Surrogate-model predictions

[estimated HSE06] 3C-SiC (space group F-43m), Cd on Si's site next to Cl on Si's site: pairing energy (neutral pair from neutral constituents, isolated defects minus complex) = 3.56 eV
[surrogate HSE06] m-HfO2, substitutional boron impurity at the hafnium site paired with a substitutional tantalum impurity at the hafnium site: pairing energy (B_Hf^+1 + Ta_Hf^+1 -> (B_Hf–Ta_Hf)^+2, isolated defects minus complex) = 0.13 eV
[ML-predicted HSE06] diamond cubic Si (space group Fd-3m), Cl on Si's site next to Sb on Si's site: pairing energy (Cl_Si^0 + Sb_Si^+1 + e⁻ -> (Cl_Si–Sb_Si)^0, isolated defects minus complex) = 1.23 eV